Estimated by a model fitted to DFT

{"compound": "YRh2(111)/MoO3(100) interface", "method": "surrogate r²SCAN+rVV10", "remark": "this method failed a lab check: work of separation", "ideal work of separation [J/m²]": 3.62}
{"compound": "KAgO(101)/SrZnO2(100) interface", "method": "surrogate r²SCAN+rVV10", "ideal work of separation [J/m²]": 0.76}
{"compound": "ScPt(110)/ZrS3(001) interface", "method": "surrogate r²SCAN+rVV10", "remark": "this method failed a lab check: work of separation", "ideal work of separation [J/m²]": 1.52}
{"compound": "SnS2(0001)/hexagonal GaN(0001)B interface", "method": "surrogate r²SCAN+rVV10", "ideal work of separation [J/m²]": 0.64}
{"compound": "FePd(101)/Ba4Sb2O(001) interface", "method": "surrogate r²SCAN+rVV10", "remark": "this method failed a lab check: work of separation", "ideal work of separation [J/m²]": 1.31}
{"compound": "Sr(001)/IrO2(101) (rutile structure) interface", "method": "surrogate r²SCAN+rVV10", "remark": "this method has passed no lab check, and failed one on pairs that react", "ideal work of separation [J/m²]": 2.9}
{"compound": "PtIn2(111)/Ir3Si(110) interface", "method": "surrogate r²SCAN+rVV10", "ideal work of separation [J/m²]": 3}
{"compound": "Fm-3m HgPo(110) on Fd-3m C(111)", "method": "surrogate r²SCAN+rVV10", "remark": "this method failed a lab check: work of separation", "ideal work of separation [J/m²]": 2.07}
{"compound": "LiPb(11-20)/Ag(100) interface", "method": "surrogate r²SCAN+rVV10", "ideal work of separation [J/m²]": 1.51}
{"compound": "Li(110)/In2O3(11−20) (corundum structure) interface", "method": "surrogate r²SCAN+rVV10", "remark": "this method failed a lab check: a work of adhesion's change between two substrates", "ideal work of separation [J/m²]": 2.88}
{"compound": "C2/c Ta6S(001) on P-62m Pd2Si(11-21)", "method": "surrogate r²SCAN+rVV10", "ideal work of separation [J/m²]": 4}
{"compound": "β-W(110)/Bi2Ru2O7(110) interface", "method": "surrogate r²SCAN+rVV10", "ideal work of separation [J/m²]": 4.37}
{"compound": "ZrB12(100)/Sb2Te(0001) interface", "method": "surrogate r²SCAN+rVV10", "ideal work of separation [J/m²]": 0.99}
{"compound": "P4/mbm Mo3B2(100) on Pnnm Ti2Se(100)", "method": "surrogate r²SCAN+rVV10", "ideal work of separation [J/m²]": 4.12}
{"compound": "Nb3Te(110)/Fe3C(010) interface", "method": "surrogate r²SCAN+rVV10", "ideal work of separation [J/m²]": 4.56}
{"compound": "HfMo2(100)/K(110) interface", "method": "surrogate r²SCAN+rVV10", "ideal work of separation [J/m²]": 1.19}
{"compound": "MoP(0001)/AlB2(10-11) interface", "method": "surrogate r²SCAN+rVV10", "ideal work of separation [J/m²]": 4.86}
{"compound": "W2C(101)/Tl(10-11) interface", "method": "surrogate r²SCAN+rVV10", "ideal work of separation [J/m²]": 2.23}
{"compound": "PaN(100)/Pt2Ge(10-11) interface", "method": "surrogate r²SCAN+rVV10", "ideal work of separation [J/m²]": 3.51}
{"compound": "Ru5Si3(010)/ZrN(100) interface", "method": "surrogate r²SCAN+rVV10", "ideal work of separation [J/m²]": 2.94}
{"compound": "FeAl3Si2(110)/Ni3Si(111) interface", "method": "surrogate r²SCAN+rVV10", "ideal work of separation [J/m²]": 3.61}
{"compound": "Nb(110)/VC(110) (rock salt structure) interface", "method": "surrogate r²SCAN+rVV10", "remark": "this method has passed no lab check, and failed one on pairs that react", "ideal work of separation [J/m²]": 5.35}
{"compound": "Bi2Ir2O7(100)/Cu3VS4(100) interface", "method": "surrogate r²SCAN+rVV10", "remark": "this method failed a lab check: work of separation", "ideal work of separation [J/m²]": 1.09}
{"compound": "LiPd(0001)/CrB(111) interface", "method": "surrogate r²SCAN+rVV10", "ideal work of separation [J/m²]": 2.94}
{"compound": "Pd3S(001)/Ni3N(10-11) interface", "method": "surrogate r²SCAN+rVV10", "ideal work of separation [J/m²]": 3.16}
{"compound": "Al(100)/NiB(010) interface", "method": "surrogate r²SCAN+rVV10", "ideal work of separation [J/m²]": 2.59}
{"compound": "WSi2(101)/MoB(001) interface", "method": "surrogate r²SCAN+rVV10", "ideal work of separation [J/m²]": 3.66}
{"compound": "Ba2ZnN2(110)/CaF2(111) interface", "method": "surrogate r²SCAN+rVV10", "ideal work of separation [J/m²]": 0.53}
{"compound": "ZrC(100)/Pt2Si(100) interface", "method": "surrogate r²SCAN+rVV10", "ideal work of separation [J/m²]": 2.69}
{"compound": "I4/mmm VNi3(101) on I-4 Ti3Ge(110)", "method": "surrogate r²SCAN+rVV10", "ideal work of separation [J/m²]": 4.42}
{"compound": "BaNb7O9(001)/MgRh2O4(100) interface", "method": "surrogate r²SCAN+rVV10", "remark": "this method failed a lab check: work of separation", "ideal work of separation [J/m²]": 2.68}
{"compound": "As2Se3(010)/RbBr(110) interface", "method": "surrogate r²SCAN+rVV10", "ideal work of separation [J/m²]": 0.23}